Read every value below as a machine-learned estimate of what the stated method would give, not as a calculation or measurement. Some random noise has been added.

Result for the beryllium-on-Si substitution at the buried interface of Rh₂Sb-covered Si(001) (remark: an idealized interface), ML-DFT-r2SCAN level, interface segregation energy (lowest-energy interface site minus semiconductor bulk site): -1.48 eV.
Next is the N(Si)–Zn(Si) complex in zinc blende Si₀.₅Ge₀.₅ (No. 216, an ordered alloy), where ML-DFT-HSE06 puts the Eb (neutral pair from neutral constituents, positive means attraction) at 1.13 eV.
The ML-DFT-HSE06 binding energy E<sub>b</sub> (positive = bound) for neutral defects for interstitial Au next to interstitial Cl in wurtzite BeO (P63mc) is 1.1 eV.
Density functional theory with ML-DFT-r2SCAN puts the segregation energy (minimum dopant energy over interface sites minus its energy within the semiconductor) for the B_Si substitutional defect at the interface of Si(110) with an overlayer of V (remark: an idealized interface) at about -1.59 eV.
With ML-DFT-HSE06, the binding energy (positive if they attract) (between neutral defects) for the (Ptᵢ–Sn_Si) defect complex in zinc-blende Si₀.₅Ge₀.₅ (an ordered alloy) is 0.4 eV.
Estimated binding energy (energy cost of separating the pair) for neutral pair from neutral constituents for the B<sub>Ge</sub>-Hf<sub>Si</sub> associate in zinc-blende SiGe (F-43m, alloy with ordered site occupancy) (ML-DFT-HSE06): about 0.8 eV.
If ML-DFT-r2SCAN is used for arsenic on the Si sublattice located at the SiGe(001)/amorphous La₀.₆Sc₀.₄O₁.₅ boundary (remark: an idealized interface; a learned potential made the glass), the resulting segregation energy per dopant atom is 0.1 eV.
The ML-r2SCAN+rVV10 number for the work of adhesion (energy per area to part the interface into relaxed surfaces, leaving the impurity where the energy is lower) of Li(110) bonded to Nb-terminated NbB₂(0001) with 1/3 ML of sulfur in between (remark: this method has passed no lab check, and failed one on pairs that react) is 2.4 J/m2.
For reference, the ML-DFT-r2SCAN segregation energy for one silver atom in an interstitial position at an interface site in the HfOs/Si(110) stack (remark: an idealized interface) is -2.28 eV.
The ML-DFT-HSE06 data give the association energy (energy cost of separating the pair) for neutral defects for the (Se_Ge–Mo_i) defect complex in α-Ge as 1.1 eV.
The table lists the ML-DFT-HSE06 binding energy E_b (neutral defects, positive = bound) for the (Fe_Si–C_N) defect complex in sinoite (Si2N2O) as 2.36 eV.
What does ML-DFT-HSE06 give for the total binding energy of a complex of one vacancy and three Be and one Ge on adjoining lattice sites in diamond cubic Si (remark: all defects neutral)? 5.2 eV.
